ML estimates for real and hypothetical materials:

Co5Ru3Mg8 (Pm-3m, no. 221) was studied in ML-r2SCAN meta-GGA, where its predicted band gap equals 0.0 eV.
Within ML-r2SCAN meta-GGA, WB3 (tungsten triboride) (R-3m, no. 166) (remark: without LO-TO splitting) is found to have a highest zone-center phonon of 974 cm⁻¹.
Cs4Pr4S7O (R-3) was studied in ML-r2SCANh, where its formation energy equals -2.2 eV per atom.
Within ML-r2SCAN+U, YCr2MoO6(01-15) surface (R3, no. 146) (from the bulk band edges) is found to have an ionization energy of 5.2 eV.
Within ML-r2SCAN meta-GGA, Ta5Li3N (P63/mcm, no. 193) is found to have a predicted band gap of 0.0 eV.
Within ML-r2SCAN meta-GGA, Sb3Hf on amorphous HfSiO4 (remark: a learned potential made the glass) is found to have a unrelaxed work of separation of 0.4 J/m².
Within ML-r2SCAN meta-GGA, indium in titanium at 600 K is found to have a free energy of segregation to grain boundaries of -0.2 eV.
MnCo2Re6Ni3Sn (P-3m1, no. 164) was studied in ML-HSE06 hybrid DFT, where its predicted band gap equals 0.0 eV.
Ca2CuSi (R3m) was studied in ML-r2SCAN meta-GGA, where its plasma frequency equals 3.5 eV.
Within an ML model of a dielectric-dependent hybrid+SOC, PbTiO3/LaAl0.75Y0.25O3 on KNbO3(001) (remark: this method failed a lab check) is found to have an electron barrier from the first layer into the second of 2.8 eV.
the Zr3In/AlN(10-10) metal-semiconductor junction was studied in ML-r2SCAN meta-GGA, where its interface energy equals 1.3 J/m².
FeB-type TiSi(001) with a Ni(111) overlayer was studied in ML-r2SCAN+rVV10 (remark: this method failed a lab check), where its work of separation equals 4.0 J/m².